Neural-network predictions for known or invented materials:

Compound; Symmetry; Functional; ρ(300 K) [micro-ohm cm]
cubic Sc2RuAl; Fm-3m; ML-DFT-r2SCAN; 18
orthorhombic Ca3Ga6Co2Pt10Au30; Fddd; ML-DFT-PBEsol; 25
Al7Ag; P4/mmm; ML-DFT-r2SCAN; 5
tetragonal Mn3SiMoAu3; P4mm; ML-DFT-PBEsol; 41
monoclinic Zr2CoNiSb2; Pm; ML-DFT-r2SCAN; 62
monoclinic DyV2B2; C2/c; ML-DFT-PBEsol; 62
rhombohedral Ti5Cd4N3; R-3m; ML-DFT-PBEsol; 23
Sc9InSn7Pt2Rh7; P-62m; ML-DFT-r2SCAN; 45
rhombohedral NaCa3Al4N8; R-3m; ML-DFT-PBEsol; 62
Y3Ti2Al4Cu3C4; P3m1; ML-DFT-PBEsol; 33
cubic Zr3PmSb4; Pm-3m; ML-DFT-r2SCAN; 34
YSc2HfN4; P2/m; ML-DFT-r2SCAN; 12
Sc2TaAlB4; P-6m2; ML-DFT-r2SCAN; 17
orthorhombic Sc2MnCo2; Immm; ML-DFT-r2SCAN; 46
rhombohedral LaScAl8Si6; R-3; ML-DFT-r2SCAN; 28
tetragonal La4Ag3Zn; P4/mmm; ML-DFT-r2SCAN; 55
hexagonal C4PdGe3; P-6m2; ML-DFT-r2SCAN; 13
trigonal Ir2PdZn6; P-31m; ML-PBEsol with spin–orbit coupling; 17
rhombohedral Er3Zr2Cu2Ge4; R3; ML-DFT-PBEsol; 76
rhombohedral Ca5Te6; R-3m; ML-PBEsol with spin–orbit coupling; 51
hexagonal MgMnGe; P-62m; ML-DFT-r2SCAN; 80
MgV2B6; P63/mmc; ML-DFT-r2SCAN; 14
orthorhombic BaGaN; Pmma; ML-DFT-PBEsol; 49
tetragonal SrRh2P2; I4/mmm; ML-DFT-r2SCAN; 42